Estimates, from a fitted model

# ML-estimated linear coefficient of thermal expansion [×10⁻⁶ K⁻¹]; ML-estimated enthalpy of formation [eV/atom]
GdGaGe is 15.0 -0.72
BSi0.06P0.94 is 3.3 -0.51
Zr3CrSbO9 is 7.2 -3.03
RbIn5Se8 is 14.6 -0.76
HfBr4 is 28.6 -1.58
Mn0.02Sn0.98F2 is 25.8 -2.33
YbSCl is 16.8 -2.39
Pt4.28C0.66P0.003Si0.057 is 8.1 0.07
GaPb is 19.0 0.01
Na3FeAs2 (#72) is 25.0 -0.46
In2TeO6 is 5.6 -1.67
Rh17H12S (#15) is 11.6 -0.05
Fm-3m Ni2FeH6 is 17.3 0.01
GaAl3P4 is 4.2 -0.72
CaLa2Fe3O10 is 11.0 -2.55
TiV2Co2PbO11 is 7.5 -2.11